Output of a DFT surrogate.

[ML-HSE06] Cu2Er2S4SiTe2 (#160), (11-20)-oriented surface, from the bulk band edges (remark: 4f levels left out): valence band maximum below the vacuum level = 5.13 eV
[ML-HSE06] K2Nb3O11Sb (#1), (1-11)-oriented surface, from the bulk band edges: valence band maximum below the vacuum level = 7.97 eV
[ML-HSE06] wurtzite-derived Mg2N3P, (110)-oriented surface, from the bulk band edges: valence band maximum below the vacuum level = 5.97 eV
[ML-HSE06] praseodymium oxyselenide (#139), (001)-oriented surface, from the bulk band edges (remark: 4f levels left out): valence band maximum below the vacuum level = 6.67 eV
[ML-HSE06] lanthanum zinc iron oxide LaZn2FeO5 (#4), (102)-oriented surface, from the bulk band edges: valence band maximum below the vacuum level = 6.25 eV
[ML-r2SCAN] Tl2Mo7Pb3O27 (P-1), (101) surface, from the bulk band edges: valence band maximum below the vacuum level = 7.16 eV
[ML-HSE06] germanium(IV) selenide (#122), (101)-oriented surface, from the bulk band edges: valence band maximum below the vacuum level = 6.26 eV
[ML-HSE06] HfCdP2 (P3m1), (11-20) surface, from the bulk band edges: valence band maximum below the vacuum level = 4.90 eV
[ML-r2SCAN] fluorite plutonia, (331)-oriented surface, from the bulk band edges: valence band maximum below the vacuum level = 4.73 eV
[ML-r2SCAN+rVV10] ClPS5 (#1), (010)-oriented surface, from the bulk band edges: valence band maximum below the vacuum level = 6.41 eV
[ML-HSE06] Na3O32Rb9Sc4V8 (#2), (010)-oriented surface, from the bulk band edges: valence band maximum below the vacuum level = 6.49 eV
[ML-r2SCAN+rVV10] rubidium silver bromide Rb2AgBr3 (#62), (100)-oriented surface, from the bulk band edges: valence band maximum below the vacuum level = 5.42 eV